Estimated by a model fitted to DFT

With ML-r²SCAN+rVV10, we obtain for Pm-3m YMg(110) on Cmc21 Ca3Ti2O7(100) (remark: this method failed a lab check: work of separation) a work of separation of 1.14 J/m².